Estimates, from a fitted model

Columns: ML-estimated shear modulus [gigapascals]; ML-estimated volume per atom [Å³ per atom]
Er2Sn2Mg (P4/mbm): 42, 25.5
B10As2ClF7: 14, 14.43
Ba0.92Ni4Sb6.86Sn5.14: 45, 23.1
CaCu(CTe3)2: 12, 27.3
Mn0.975Te0.9525Pd1.0125Se0.06: 19, 20.8
Rb4CoBr2Cl4: 7.7, 32.2
Ba3YRhO6: 52, 15.99
antimony pentafluoride: 14, 15.06
IrSCl2: 19, 21.0
Ta0.25Zr0.75C0.93: 190, 12.61
Mo5GeAl2: 110, 14.95
Cr2InC: 79, 12.63
Br3OAs: 5.9, 28.3
MnGd2O4: 57, 14.00
DyCd: 28, 25.6
TiB1.576O0.394: 190, 8.81
Au2TeO6: 38, 13.26
Cd3Nd2(SiO4)3: 49, 12.79
BaFe(SiO3)2: 41, 13.35
Ag2Al0.11Si0.89Se3: 13, 24.0
Ba0.9988Sr0.0012SiO3: 34, 16.00
Ba3WO5Cl1.8F0.2: 21, 20.5
Nb0.3Y0.7C0.964: 100, 14.66
Sr0.95Cd0.05CuSb: 35, 25.6
hexagonal SrMg (P6_3/mmc, hexagonal): 12, 37.1
AgMnF3: 23, 13.44
Sm2CaAl2Se7 (I4/mmm): 27, 24.9
Co3AlC2: 100, 9.58
CaZnO6S2: 23, 13.77
Ge2As2O (Cmc21): 21, 21.5
Sm6Zr6Sn2O25: 80, 13.23
Au2SiCo3: 62, 13.12